Estimates for ideal, clean interfaces

MgAg(111)/RbSmS2(10-14)
functional: ML-predicted r²SCAN+rVV10
remark: this method failed a lab check: work of separation
work of separation: 0.9 J/m²

V2C(010)/NbP(001)
functional: ML-predicted r²SCAN+rVV10
work of separation: 4.4 J/m²

Mg(0001) on N-ended TaN(10−12) (tungsten carbide structure)
functional: ML-predicted r²SCAN+rVV10
remark: this method has passed no lab check, and failed one on pairs that react
work of separation: 2.3 J/m²

Pt(001) on bismite-type Bi2O3(010)
functional: ML-predicted r²SCAN+rVV10
remark: this method failed a lab check: a work of adhesion's change between two substrates
work of separation: 1.2 J/m²

rhombohedral GeTe(11-20)/GaF3(10-14)
functional: ML-predicted r²SCAN+rVV10
work of separation: 0.5 J/m²

ScB12(110)/LaMg3(100)
functional: ML-predicted r²SCAN+rVV10
work of separation: 3.3 J/m²

I4/mmm TaNi2(001) on Im-3m Nb(110)
functional: ML-predicted r²SCAN+rVV10
work of separation: 4.5 J/m²

F-43m ZrCoBi(100) on Pnma LaYO3(001)
functional: ML-predicted r²SCAN+rVV10
work of separation: 1.6 J/m²

RbErS2(0001)/YN(100)
functional: ML-predicted r²SCAN+rVV10
work of separation: 0.2 J/m²

Fm-3m TbAs(100) on Fd-3m Ge(111)
functional: ML-predicted r²SCAN+rVV10
remark: this method failed a lab check: work of separation
work of separation: 1.1 J/m²

Cr(111)/SrMg(100)
functional: ML-predicted r²SCAN+rVV10
work of separation: 2.3 J/m²

Ti3O(0001)/Er(10-10)
functional: ML-predicted r²SCAN+rVV10
work of separation: 3.2 J/m²

CuAu(101)/Pt(111)
functional: ML-predicted r²SCAN+rVV10
work of separation: 3.4 J/m²

HoS(100)/YMg(100)
functional: ML-predicted r²SCAN+rVV10
work of separation: 1.8 J/m²

R-3m PdCoO2(0001) on P4/nmm BiOI(001)
functional: ML-predicted r²SCAN+rVV10
remark: this method failed a lab check: work of separation
work of separation: 1.4 J/m²

YSi(001)/Mg3Sb2(0001)
functional: ML-predicted r²SCAN+rVV10
remark: this method failed a lab check: work of separation
work of separation: 1.3 J/m²

CuAl2(211)/SrHBr(001)
functional: ML-predicted r²SCAN+rVV10
remark: this method failed a lab check: work of separation
work of separation: 0.3 J/m²

KPrO2(10-14)/B6O(01-12)
functional: ML-predicted r²SCAN+rVV10
work of separation: 1.4 J/m²

Cmcm TaB(111) on Fm-3m Rh(111)
functional: ML-predicted r²SCAN+rVV10
work of separation: 5.6 J/m²

Cr(110) on ZrO2(100) (polar orthorhombic hafnia structure)
functional: ML-predicted r²SCAN+rVV10
remark: this method failed a lab check: a work of adhesion's change between two substrates
work of separation: 2.2 J/m²

BaZnF4(110)/MgO(100)
functional: ML-predicted r²SCAN+rVV10
work of separation: 0.9 J/m²

AgGaS2(110)/CuInO2(01-12)
functional: ML-predicted r²SCAN+rVV10
work of separation: 0.7 J/m²

Zr2InN(0001)/V8N(100)
functional: ML-predicted r²SCAN+rVV10
work of separation: 4.5 J/m²

LaCuO3(10-14)/C-type Pr2O3(110)
functional: ML-predicted r²SCAN+rVV10
remark: this method failed a lab check: work of separation
work of separation: 2.6 J/m²